| Compound | Symmetry | Case | Theory | Result |
|---|---|---|---|---|
| Se1 V1 | P63/mmc | - | ML-r²SCAN, quasi-harmonic to first order | r²SCAN orientation-averaged coefficient of linear thermal expansion at 300 K 10.8 10⁻⁶/K |
| Pa-3 RuS2(100)/P63/mmc CuAlO2(10-10) junction | - | - | ML-r²SCAN+rVV10 with HSE06 band edges | VBO (RuS2 − CuAlO2) 0.11 eV |
| Li2CeZr2HgCl16 | P2/m | - | ML-HSE06 hybrid DFT | estimated band gap 2.58 eV |
| Au3 Co1 Rh1 | P3m1 | (01-11)-oriented surface | an ML model of the study of adsorption in HSE06+D4 (starting from r²SCAN's structures) | CO adsorption energy (HSE06+D4) -1.87 eV |